Task: estimate the ML-r²SCAN+rVV10 with HSE06 band edges result for P4/nmm ZrSiSe(001) deposited on P-3m1 BaMg2As2(0001) (remark: this method failed a lab check).
Answer: n-type Schottky barrier 1.54 eV

Task: estimate the ML-r²SCAN+rVV10 with HSE06 band edges result for Cu(111) on top of Zr-terminated CaZrO3(010) (orthorhombic perovskite type).
Answer: n-type Schottky barrier 2.31 eV

Task: estimate the ML-RPBE result for a (120) slab of FeNi8Pd3 [Pm, monoclinic].
Answer: RPBE E_ad(CO) -1.47 eV

Task: estimate the ML-r²SCAN+rVV10 result for Sr2WO4(O2) [P21/c, monoclinic] (remark: without LO-TO splitting).
Answer: highest Γ-point phonon frequency 897 cm^-1

Task: estimate the ML-r²SCANh result for Mg2SiSe4 [I-4, tetragonal].
Answer: ε(0) 7.5

Q: What does ML-r²SCAN with HSE06 band edges give for a germanium atom occupying a phosphorus lattice site (GeP) in RuAsP [Pmn21, orthorhombic] (remark: further charges may be stable)?
A: The charge-state transition level (0/-) referenced to the VBM is 0.07 eV.

Task: estimate the ML-r²SCAN on a learned potential's paths result for nickel vacancy hopping in CaPd2Ni9 [R-3m, rhombohedral] (path: the easiest).
Answer: E_m 1.10 eV

Task: estimate the ML-r2SCAN result for nickel antimonate (NiSb2O6) [P21/c, monoclinic].
Answer: estimated bandgap 1.09 eV

Task: estimate the ML-r2SCAN result for a (001) slab of CaSn2F10 [C2/m, monoclinic].
Answer: ionization potential 10.25 eV

Task: estimate the ML-r²SCAN+rVV10 with HSE06 band edges result for the As(01-12)/ML MoS2 junction (remark: this method failed a lab check).
Answer: n-type Schottky barrier 0.40 eV

Q: What does ML-r²SCAN+rVV10 with HSE06 band edges give for monolayer GaTe on Ir(110) (remark: this method failed a lab check)?
A: The n-type Schottky barrier is 0.85 eV.

Q: What does ML-HSE06 give for melt-quenched amorphous 83.5SiO2–13.4TiO2–3.1Y2O3 (mol%) (remark: a learned potential made the glass)?
A: The estimated E_g (with band tails) is 4.99 eV.

Task: estimate the ML-r2SCAN result for Cu7ScF12 [R3m, rhombohedral] (remark: without LO-TO splitting).
Answer: highest Γ-point phonon frequency 530 cm^-1

Task: estimate the ML-HSE06 result for C26H38N6Ni [C2/m].
Answer: estimated bandgap 3.86 eV

Task: estimate the ML-r²SCAN with HSE06 band edges result for a sodium atom occupying a calcium lattice site (NaCa) in BaCaO2 [Pnma, orthorhombic] (remark: further charges may be stable).
Answer: charge-state transition level (0/-) referenced to the VBM 0.77 eV

Q: What does ML-r²SCAN+rVV10 give for a-P–Ca–La–O–N (19.3 at.% P, 10.4 at.% Ca, 8.9 at.% La, 40.6 at.% O and 20.9 at.% N) (remark: a learned potential made the glass)?
A: The density ρ is 3.94 g cm⁻³.

Task: estimate the ML-r2SCAN result for a neutral tin vacancy (VSn) in HfSnO4 [P-4m2, tetragonal] (Sn-rich).
Answer: E_f 11.30 eV

Q: What does ML-HSE06 + SOC give for the InAs/In0.8125Al0.1875P interface on GaAs(001) (remark: this method failed a lab check)?
A: The hole barrier from InAs into In0.8125Al0.1875P is 0.80 eV.

Q: What does ML-r²SCAN+rVV10 give for C4H12Ge [Pnma]?
A: The bulk modulus K is 8.5 GPa.

Task: estimate the ML-HSE06 result for a (001) slab of Li3ScAs2 [P1, triclinic] (from the bulk band edges).
Answer: ionization potential 3.48 eV

Task: estimate the ML-r²SCAN+U result for a neutral oxygen vacancy (VO) in manganese dioxide (MnO2) [Pmma, orthorhombic] (O-rich).
Answer: E_f 2.50 eV

Q: What does ML-r2SCAN give for a ScSb contact to AlN(000-1)?
A: The interfacial energy σ is 1.58 J/m2.

Q: What does ML-HSE06 give for BaSrPdO3 [C2/m, monoclinic]?
A: The estimated bandgap is 1.91 eV.

Task: estimate the ML-r²SCAN+rVV10, quasi-harmonic to first order result for TiSb [P63/mmc].
Answer: r²SCAN orientation-averaged coefficient of linear thermal expansion at 300 K 8.7 10⁻⁶/K